compound; theory; remark; W_sep [J/m²]
KF(100) grown on rhombohedral Al₂O₃(011̄2); ML-r2SCAN+rVV10; this method failed a lab check; 1.0
In(110) grown on Nb₃B₄(001); ML-r2SCAN+rVV10; this method failed a lab check; 3.0